1. Y6CeTe2 in P-62m: ML-r2SCAN+rVV10 plasma frequency 1.6 eV
2. crystalline Zr3Ti on top of a-Al2O3: ML-r2SCAN meta-GGA (remark: a learned potential made the glass; this method failed a lab check) effective work function 3.6 eV
3. Hf2Rh3Zn(20-21) surface in P-3m1: an ML model of the study of adsorption in HSE06+D4 (starting from r2SCAN's structures) adsorption energy of OH by HSE06+D4 -1.9 eV
4. Mn2Sn3GeP8 in R-3: ML-DFT (PBEsol) formation energy -0.1 eV/atom
5. amorphous Ti63Si37 oxynitride with 42% N: ML-r2SCAN+rVV10 (remark: a learned potential made the glass) density 3.6 g/cm³
6. LiGdNiWO6 in P21: ML-HSE06 hybrid DFT electronic permittivity 4.4
7. SrIn2P2 in P3m1, at T = 300 K: ML-r2SCAN meta-GGA isotopically pure lattice thermal conductivity 7 W/(m K)
8. Sr2YMn2FeO9 in P3: ML-HSE06, on the structure from r2SCAN electronic permittivity 6.0
9. MnPSi3 in bilayer form: ML-r2SCAN+rVV10 (remark: this method failed a lab check) work of separation 0.42 J/m²
10. SrV2O2F8 in P-1: ML-r2SCAN and r2SCAN+rVV10 static dielectric constant 8
11. Ti16Pb3MoO40 in P1: ML-HSE06 hybrid DFT predicted band gap 1.5 eV
12. Fd-3m YNi2(100) on P6/mmm YGa2(11-20), fit 3: ML-r2SCAN+rVV10 (remark: this method failed a lab check) work of separation 3.1 J/m²
13. a-Se62Sb14Te13Mg11: an ML model of a learned potential density 4.8 g/cm³
14. interface between Re (0001) and B-terminated HfB2 (0001): ML-r2SCAN+rVV10 (remark: this method failed a lab check) work of separation 5.6 J/m²
15. CaGa on top of a-HfO2: ML-r2SCAN meta-GGA (remark: a learned potential made the glass; this method failed a lab check) effective work function 3.3 eV
16. Sr2Y5Sb2Te2Se5 in P2/m: ML-r2SCAN+rVV10 shear modulus 29 GPa
17. RbTlWS4 in P21/m: ML-r2SCAN+rVV10 (remark: without LO-TO splitting) highest zone-center phonon frequency 478 cm-1
18. AgInSe2 in R-3m, neutral In vacancy, indium chemical potential at its upper limit: ML-r2SCAN+rVV10 formation energy 2.6 eV
19. amorphous Al2O3/B2O3/MgO-doped SiO2 (11.8 mol% Al2O3, 6.5 mol% B2O3 and 4.7 mol% MgO): ML-r2SCAN+rVV10 (remark: a learned potential made the glass) formation energy -2.9 eV/atom
20. Cs2HgH4(110) surface in Cmcm: ML-r2SCAN meta-GGA ionization energy 4.2 eV
21. β-Al0.25In0.25Ga1.5O3/β-(AlxGa1−x)2O3 (x = 0.625) heterojunction on a (−201) β-Ga2O3 substrate: an ML model of a dielectric-dependent hybrid with spin–orbit coupling (remark: this method failed a lab check) hole barrier from the first layer into the second 0.4 eV
22. largely disordered Mo3Pd on top of a-ZrO2, interfacial oxygen 2 nm⁻²: ML-r2SCAN meta-GGA (remark: a learned potential made the glass; this method failed a lab check) effective work function 4.2 eV
23. BiFeO in C2/m, neutral Fe vacancy, iron chemical potential at its upper limit: ML-r2SCAN meta-GGA formation energy 0.3 eV
24. interface between Pd (001) and Ti-terminated Ti2AlN (0001): ML-r2SCAN+rVV10 (remark: this method failed a lab check) work of separation 5.9 J/m²
25. Hf2Si in I4/mcm, (332) surface: ML-DFT (PBEsol) work function 4.1 eV
26. CoBi2O4I in P4/mmm: ML-r2SCAN meta-GGA electronic permittivity 7.8
27. F in Al at 650 K: ML-r2SCAN meta-GGA free energy of segregation to grain boundaries -0.7 eV
28. Pr3Nd3O8F2 in Aea2: ML-r2SCAN meta-GGA hole mass 2.2 m_e
29. CoFeF4 in Cmmm, at T = 300 K: ML-r2SCAN+U isotopically pure lattice thermal conductivity 9 W/(m K)
30. YSn3 on a GaN (000-1) substrate: ML-r2SCAN meta-GGA interface energy 0.6 J/m²
31. ZnTe/MgS on GaAs(001): ML-HSE06 with spin–orbit coupling (remark: this method failed a lab check) electron barrier from the first layer into the second -0.1 eV
32. Y12Ti9Al6Si22 in P-6m2: ML-r2SCAN meta-GGA plasma frequency 2.0 eV